Machine-learning estimates for real and hypothetical materials (not simulated directly)

[ML-r²SCAN with HSE06 band edges] Ba2Mn4BiTe3 (I-4m2, #119), K_Ba (remark: further charges may be stable): transition level above valence band (0/-1) = 0.09 eV
[ML-r²SCAN+U] CaMn3O(SO4)3 (P2_1, #4): mean electron mass = 2.9 m_e
[ML-r²SCAN with HSE06 band edges] CaTe2O5 (P2_1/c, #14), N_O (remark: further charges may be stable): transition level above valence band (0/-1) = 1.66 eV
[ML-r²SCAN+rVV10 with HSE06 band edges] BaTiF6(11-20) [R-3m] deposited on HfO2(111) [Fm-3m]: valence offset (film less substrate) = -3.28 eV
[ML-r²SCAN+rVV10] TiCoSb(100) [F-43m] covered by Si2N2O(110) [Cmc2_1] (remark: this method failed a lab check): work of separation = 1.98 J/m²
[ML-r²SCAN+rVV10 with HSE06 band edges] Bi(0001) [R-3m]/KYS2(10-14) [R-3m] contact (remark: this method failed a lab check): electron barrier = 1.54 eV
[ML-DD-r²SCANH with spin-orbit coupling] CaSnS3 (Pnma, #62): predicted band gap = 1.86 eV
[ML-HSE06] BaCa7La8Re8H48 (F-43m): predicted band gap = 2.22 eV